crystal	space group	functional	electrical resistivity times electron mean free path (ρ·λ) for transport along the best axis [×10⁻¹⁶ Ω m²]
tetragonal La2RhAg3Cu4	P-4m2, tetragonal	ML-r2SCAN	15.2
rhombohedral Pd4Mg	R-3, rhombohedral	ML-r2SCAN	13.4